Machine-learning estimates, not calculations

Q: What does ML-predicted r2SCAN+rVV10 give for tetragonal Ni3P(101) grown on rhombohedral CaCO3(0001) (remark: this method failed a lab check: work of separation)?
A: The interfacial work of separation is 0.75 J/m².

Q: What does ML-predicted r2SCAN+rVV10 give for cubic YZn(111) grown on tetragonal InGaSb2(100) [zincblende (110)] (remark: this method failed a lab check: work of separation)?
A: The interfacial work of separation is 2.22 J/m².

Q: What does ML-predicted r2SCAN+rVV10 give for hexagonal VP(10-10) grown on tetragonal CaHCl(001) (remark: this method failed a lab check: work of separation)?
A: The interfacial work of separation is 0.2 J/m².

Q: What does ML-predicted r2SCAN+rVV10 give for hexagonal TaSi2(10-10) grown on tetragonal CaO2(001) (remark: this method failed a lab check: work of separation)?
A: The interfacial work of separation is 5.05 J/m².

Task: estimate the ML-predicted r2SCAN+rVV10 result for hexagonal La(0001) grown on hexagonal NbSi2(0001).
Answer: interfacial work of separation 2.93 J/m²

Task: estimate the ML-predicted r2SCAN+rVV10 result for R-3m Sb(01-15) on P63/mmc Ru(0001).
Answer: interfacial work of separation 2.44 J/m²

Q: What does ML-predicted r2SCAN+rVV10 give for trigonal La2O2S(0001) grown on rhombohedral RbIO3(11-20)?
A: The interfacial work of separation is 0.82 J/m².

Q: What does ML-predicted r2SCAN+rVV10 give for R-3 Ba2BiSbO6(0001) on Cmcm Ta3N5(001)?
A: The interfacial work of separation is 1.61 J/m².

Q: What does ML-predicted r2SCAN+rVV10 give for cubic Pd(110) grown on cubic CaF2(111) (remark: this method failed a lab check: work of separation)?
A: The interfacial work of separation is 0.55 J/m².

Q: What does ML-predicted r2SCAN+rVV10 give for rhombohedral KYS2(10-14) grown on rhombohedral NaHF2(01-12)?
A: The interfacial work of separation is 0.41 J/m².

Task: estimate the ML-predicted r2SCAN+rVV10 result for cubic Rb2TeCl6(111) grown on trigonal Mg3Nb6O11(0001).
Answer: interfacial work of separation 1.1 J/m²

Task: estimate the ML-predicted r2SCAN+rVV10 result for cubic Ir2P(111) grown on cubic Al(110).
Answer: interfacial work of separation 3.9 J/m²